Q: What does ML-r2SCAN meta-GGA give for Sr4Pd7P6 [Im-3m]?
A: The interband ε2 (0.5 eV) is 53.

Q: What does ML-r2SCAN with HSE06 band edges give for a nickel atom occupying a zinc lattice site in Cu2ZnSiTe2S2 [C2] (in the growth that favours it most) (remark: further charges may be stable)?
A: The formation energy with Fermi level at valence band top (charge +2) is 1.36 eV.